Approximate values from a learned model for materials that may not exist

Task: estimate the ML-r²SCAN result for ScRh2ZnAl2 (#164).
Answer: best-axis ρλ 12.3 ×10⁻¹⁶ Ω m²

Q: What does ML-r²SCAN give for Ca2Y2Zn8Cu10Ir (#6)?
A: The best-axis ρλ is 11.4 ×10⁻¹⁶ Ω m².

Task: estimate the ML-r²SCAN result for Y3HfAs4Au4 (#156).
Answer: best-axis ρλ 28.3 ×10⁻¹⁶ Ω m²

Q: What does ML-r²SCAN give for Ta3NbGa2B2 (#156)?
A: The best-axis ρλ is 19.0 ×10⁻¹⁶ Ω m².

Task: estimate the ML-r²SCAN result for Ir2ZnGe (P4/mmm).
Answer: best-axis ρλ 10.9 ×10⁻¹⁶ Ω m²

Task: estimate the ML-r²SCAN result for Mg8Nb5V5 (I4/mmm).
Answer: best-axis ρλ 15.6 ×10⁻¹⁶ Ω m²

Task: estimate the ML-r²SCAN result for LaHfNi2Sb2 (#164).
Answer: best-axis ρλ 19.1 ×10⁻¹⁶ Ω m²

Task: estimate the ML-r²SCAN result for Rh2GaTe (#11).
Answer: best-axis ρλ 11.7 ×10⁻¹⁶ Ω m²

Q: What does ML-r²SCAN give for ordered Zr0.25Hf0.75 (#59)?
A: The best-axis ρλ is 14.1 ×10⁻¹⁶ Ω m².

Q: What does ML-r²SCAN give for Pt8Ru2Ga (#12)?
A: The best-axis ρλ is 10.2 ×10⁻¹⁶ Ω m².

Q: What does ML-r²SCAN give for Ag2V2Mo3 (#166)?
A: The best-axis ρλ is 11.0 ×10⁻¹⁶ Ω m².

Task: estimate the ML-r²SCAN result for Ca3Pt8Ir (#160).
Answer: best-axis ρλ 13.6 ×10⁻¹⁶ Ω m²

Q: What does ML-r²SCAN give for TiV5Mo6 (#71)?
A: The best-axis ρλ is 5.52 ×10⁻¹⁶ Ω m².

Q: What does ML-r²SCAN give for La2Ni2Zn3Al (Cm)?
A: The best-axis ρλ is 14.9 ×10⁻¹⁶ Ω m².

Task: estimate the ML-r²SCAN result for Sr6PtAg5 (Cmmm).
Answer: best-axis ρλ 13.0 ×10⁻¹⁶ Ω m²

Task: estimate the ML-r²SCAN result for Ti5Ru3 (#25).
Answer: best-axis ρλ 10.9 ×10⁻¹⁶ Ω m²

Task: estimate the ML-r²SCAN result for PtMnZn3Sn2 (#194).
Answer: best-axis ρλ 17.2 ×10⁻¹⁶ Ω m²

Task: estimate the ML-r²SCAN result for Ca3Pd3Ga2 (Cmcm).
Answer: best-axis ρλ 14.7 ×10⁻¹⁶ Ω m²

Q: What does ML-r²SCAN give for NiAu4Zn2Ga (#166)?
A: The best-axis ρλ is 9.3 ×10⁻¹⁶ Ω m².

Q: What does ML-r²SCAN give for Pd2RuO6 (#136)?
A: The best-axis ρλ is 30.9 ×10⁻¹⁶ Ω m².

Task: estimate the ML-r²SCAN result for WNi9Sn2 (#123).
Answer: best-axis ρλ 14.6 ×10⁻¹⁶ Ω m²

Q: What does ML-r²SCAN give for Zn8SnBi2 (#12)?
A: The best-axis ρλ is 11.3 ×10⁻¹⁶ Ω m².

Task: estimate the ML-r²SCAN result for Ca8ZnSb3Pd4 (#129).
Answer: best-axis ρλ 29.2 ×10⁻¹⁶ Ω m²

Task: estimate the ML-r²SCAN result for PuAu5 (C2/m).
Answer: best-axis ρλ 16.9 ×10⁻¹⁶ Ω m²